According to ML-HSE06, K2PtO3 in C2/c, monoclinic has a predicted E_gap with SO coupling of 2.52 eV.
At the ML-r²SCAN shifted to the HSE06 gap level, B2SiS5 in I41/amd, tetragonal shows an ideal solar conversion efficiency of a 0.5 micron thick PV cell without phonon-assisted absorption of 2.2 %.
At the ML-r²SCAN level, DyCu2Al in P63/mmc, hexagonal shows an elastic stiffness constant C11 of 175 GPa.
According to ML-r²SCAN+U, Li2ZrI2Br4 in P-1 has a phonon contribution to the Helmholtz free energy (T = 200 K) of -14.0 meV per atom.